A fitted model's guesses for real and hypothetical materials (not calculations):

When hexagonal Sc3Ag (P6_3/mmc) is calculated with ML-GGA-PBEsol, the shear modulus is 28 GPa.

We ran ML-r²SCAN on a (100) slab of tetragonal Ti4SnGa7Al4 (P-42m) and found that its surface energy is 1.4 J/m².

We ran ML-r²SCAN on orthorhombic Rh5In4Ni (Pmma) and found that its plasma frequency is 3.3 eV.

We ran ML-r²SCAN+rVV10 on tetragonal Er4SiO3 (I4/mmm) (remark: 4f levels left out) and found that its estimated band gap is 0.0 eV.

When the (110) surface of BaCaN (F-43m) is calculated with ML-r²SCAN+rVV10, the surface energy is 0.4 J/m².

We ran ML-r²SCAN+rVV10 on monoclinic YNiP3Au3S9 (P2/c) and found that its electron effective mass is 4 electron masses.

When Rh(001) on top of Mo-terminated Mo3Si(110) is calculated with ML-r²SCAN+rVV10 (remark: this method failed a lab check), the work of separation is 5.5 J/m².

We ran an ML model of an optimally tuned hybrid with spin-orbit coupling on orthorhombic Ba3In4SbP17 (Amm2) and found that its estimated band gap is 1.5 eV.

When amorphous Ge14Te9.9W5.7Al2.2O68.2 is calculated with ML-r²SCAN with HSE06's shift (remark: a learned potential made the glass; this method failed a lab check), the estimated Tauc gap is 4.0 eV.

When amorphous Si22.2P4.9Zr4.2Al3.9O51.7N12.9 is calculated with ML-r²SCAN (remark: a learned potential made the glass), the static dielectric constant is 6.3.

When a Ga0.5625In0.4375As/Al0.6875Ga0.3125As0.75Sb0.25 heterostructure on InP(110) is calculated with ML-HSE06+SOC (remark: this method failed a lab check), the electron barrier from the first layer into the second is 0.9 eV.

When orthorhombic BaMg5In7 (Imm2) is calculated with ML-r²SCAN, the plasma frequency is 5.0 eV.

When V2AlC(10-10) on top of Li2O(111) is calculated with ML-r²SCAN+rVV10 with HSE06 band edges (remark: this method failed a lab check), the electron barrier is 3.8 eV.

We ran ML-PBEsol+U on monoclinic FeAuF4 (P2_1/c) and found that its electronic permittivity is 4.0.

We ran ML-r²SCAN on a-SiO2/a-HfO2 (oxide layer: 50% Ba + 50% Ti) (remark: a learned potential made the glass; this method failed a lab check; the HfO2 is largely crystalline) and found that its threshold shift is -0.78 V.

When monoclinic AgMg2O(BO3) (P2_1/c) is calculated with ML-r²SCAN, the bulk modulus is 109 GPa.

When tetragonal NbMoS (P4/nmm) is calculated with ML-r²SCAN, the estimated band gap is 0.0 eV.

When a GaSb0.1875As0.8125/In0.3125Al0.5Ga0.1875P heterostructure on AlAs0.25P0.75(001) is calculated with ML-HSE06+SOC (remark: this method failed a lab check), the electron barrier from the first layer into the second is -0.1 eV.

When amorphous Zr82Ta13Si5 oxide is calculated with ML-r²SCAN+rVV10 (remark: a learned potential made the glass), the density is 5.8 g/cm³.

When orthorhombic TaCoNi4Ir2 (Amm2) is calculated with ML-r²SCAN, the bulk modulus is 256 GPa.

We ran ML-r²SCAN on a MnRu gate on a-HfO2 (remark: a learned potential made the glass; this method failed a lab check) and found that its effective work function is 4.3 eV.

We ran ML-HSE on tetragonal NdScO2Cl2 (P4mm) and found that its formation energy is -3.2 eV per atom.

When Fm-3m ZrO2(111) on Fm-3m Mg2Ge(110) is calculated with ML-r²SCAN+rVV10 with HSE06 band edges, the valence offset (film less substrate) is -4.1 eV.

When orthorhombic Ba3AgIO7 (Cmcm) is calculated with ML-r²SCANh, the static dielectric constant is 16.

When amorphous Al36Sc4O60 is calculated with an ML model of a learned potential, the density is 3.0 g/cm³.

We ran ML-r²SCAN+rVV10 with HSE06 band edges on a CaF2(111)/Sm2O2Te(101) stack, lattice match 2 (remark: 4f levels left out) and found that its valence offset (film less substrate) is -6.3 eV.

We ran ML-r²SCAN on tetragonal BaSc2ZnO5 (I4/mcm) (evaluated at temperature T = 300 K) and found that its isotopically pure lattice thermal conductivity is 4 W/(m K).

We ran ML-r²SCAN+rVV10 on LaBi3S6 (P21/m) (at 300 K) and found that its isotopically pure lattice thermal conductivity is 1.4 W/(m K).

We ran ML-HSE on orthorhombic La6Zn5Si2Pt10Au4 (Amm2) and found that its estimated band gap is 0.0 eV.

We ran ML-r²SCAN on La2Al7Sb3Pd4Au2 (P-4m2) and found that its shear modulus is 42 GPa.

We ran ML-r²SCAN+rVV10 on amorphous Y70B25La5 oxide (remark: a learned potential made the glass) and found that its density is 4.8 g/cm³.

We ran ML-r²SCAN on a Pd3Ba gate on a-HfSiO4, interfacial oxygen 2 nm⁻² (remark: a learned potential made the glass) and found that its unrelaxed work of separation is 1.6 J/m².